Surrogate-model predictions

## sapphire (aluminium oxide), defect pair of interstitial H and the Al self-interstitial
estimated HSE06 results
remark: shallow levels aren't counted
E(2+/0) - E_VBM: 6.91 eV

## 4H-carborundum, defect pair of Zn at the Si position and F at the C position
ML-predicted HSE06 results
remark: shallow levels aren't counted
E(+/−) - E_VBM: 1.96 eV

## ferroelectric orthorhombic hafnium dioxide, defect pair of interstitial Mn and Si at the Hf position
ML-estimated HSE06 results
remark: shallow levels aren't counted
E(5+/4+) - E_VBM: 0.91 eV